These calculated values have been blurred a little, so none is exact.

With exchange and correlation described by approximate dielectric-dependent hybrid + spin-orbit coupling, the CBO (BaTiO3 − PbTi0.75Ge0.25O3) for the PbGe0.25Ti0.75O3/BaTiO3 interface on BaTiO3(001) (remark: this method failed a lab check: barrier for electrons) is -0.09 eV.
With the approximate hybrid DFT (HSE06) functional, the interface segregation energy E_seg with respect to bulk Ge for substitutional N on Ge or Si sites at the Si0.5Ge0.5/Ge(001) interface (at a coverage of 1.55 × 10¹⁴ atoms cm⁻²) (remark: another sort of site lies lower; the alloy is an ordered stand-in) works out to -0.52 eV.
The predicted VBO (WTe2 − PtSeS) for a bilayer with PtSeS on top of WTe2 (remark: unreliable, as it has next to no gap; this method failed a lab check: barrier for holes), using approximate r²SCAN+rVV10 with HSE06 band edges, is about 1.85 eV.
We report the approximate HSE06 + spin-orbit coupling VBO (InP − InP0.8125Sb0.1875) for InP/InP0.8125Sb0.1875 on InP(001) as about -0.4 eV.
Note that the approximate DFT (r2SCAN) work of separation W_sep without relaxation for the amorphous HfSiO4/crystalline Os interface, with 7 interfacial O atoms per nm² (remark: a learned potential made the glass) is about 0.35 J m⁻².
In the approximate DFT (r2SCAN) description of interfacial Na_i in Si0.5Ge0.5/Si(110) (at a coverage of 0.6 × 10¹⁴ atoms cm⁻²) (remark: the alloy is an ordered stand-in), the interface segregation energy with respect to a bulk-like site in Si0.5Ge0.5 is about 0.03 eV.
We report the approximate DFT (r2SCAN) E_mig along [1 -1 0] for interstitial ruthenium (Ru_{i}) diffusion in rutile tin dioxide (q=+3, unpaired electrons: 1) (remark: r2SCAN's barrier changed by -0.32 eV from the smaller supercell to the larger, so it may not be converged in the cell's size; If the spin changes on the way, to 3 unpaired electrons, the barrier in r2SCAN could be as low as 1.95 eV; If the spin changes on the way, to 3 unpaired electrons, the barrier in HSE06 could be as low as 2.03 eV) as about 2.09 eV.
We consider substitutional Sb on Si site 6 of plane 4, with 4 Si nearest neighbors, in wide sample 6 of an amorphous Ti0.50Si0.50 contact to Si, for which the approximate HSE06 + spin-orbit coupling electron Schottky barrier shift Δφ_Bn is about -0.5 eV.
The short answer is that the approximate dielectric-dependent hybrid + spin-orbit coupling VBO (β-AlGaO3 − β-Al0.75Ga1.25O3) for the β-AlGaO3/β-Ga1.25Al0.75O3 interface on β-AlGaO3(−201) (remark: this method failed a lab check: barrier for holes) is 0.1 eV.
Checked the approximate DFT (r2SCAN) migration barrier in the (0 0 1) plane for interstitial iron (Fe_{i}) diffusion in wurtzite zinc oxide (q=+3, unpaired electrons: 5) (remark: In r2SCAN a form with the displaced host atom further from the guest, or the host further rearranged, lies up to 0.3 eV below the lowest compact form) and got about 0.73 eV.
Using approximate hybrid DFT (HSE06), we find that the E_CBM - E(2+/+) for Si on Hf's site next to W on Hf's site in HfZrO4 (Pc, an ordered alloy) is about 2.3 eV.
The table lists the approximate r²SCAN+rVV10 with HSE06 band edges CBO (PtSSe − BiTeCl) for a bilayer with PtSSe on top of BiTeCl as about 1.97 eV.
The approximate hybrid DFT (HSE06) data give the interface segregation energy E_seg with respect to bulk Si for substitutional Al on Ge or Si sites at the Ge/Si(001) interface (at a coverage of 1.69 × 10¹⁴ atoms cm⁻²) as about -0.65 eV.
Approximate r²SCAN+rVV10 predicts the work of separation (WoS) for a film of L12 ScRh3(110) on orthorhombic PtSi(101) to be about 4.47 J m⁻².
Going by approximate HSE06 + spin-orbit coupling, the E_seg relative to the bulk for the B-on-Si defect in atomic layer 3 (site 2, next to 4 Si atoms) of the Si/amorphous Ti0.50Si0.50 junction, sample 26 should be about -1.10 eV.
For the lowest obtained energy ΔE_min at 3.74 Å defect spacing and charge 0, measured from the closest-pair configuration of the gallium–fluorine complex (GaHf–FO) in HZO (Pc, ordered alloy phase), approximate DFT (r2SCAN) yields 0.44 eV.
